About these data: all values are estimated by a machine-learned model of the named method and are neither calculated nor measured. Some random noise has been added.

With surrogate r2SCAN meta-GGA, the minimum segregation energy (interface minus semiconductor interior, at the most favourable site) for the Fe interstitial at the junction of Mg and Si(111) (remark: an idealized interface) is about -1.52 eV.
The surrogate r2SCAN meta-GGA functional places the segregation energy (dopant energy at the best interface site minus that inside the semiconductor) for substitutional B at the ErBi (relaxed from COD 1539423)/Si(111) interface (remark: an idealized interface) at -1.2 eV.
Within surrogate r2SCAN meta-GGA, the bulk-to-interface segregation energy for substitutional In on the Si site at the plane of contact between a-Ta$_{0.7}$La$_{0.3}$O$_{2.2}$ and Si(100) (remark: an idealized interface; a learned potential made the glass) comes to about 0.3 eV.
Entry for vanadium at the Si position neighboring interstitial Cr in alpha-quartz silica: surrogate HSE06 hybrid DFT E_bind (> 0 is attractive) for neutral pair from neutral constituents = about 2.63 eV.
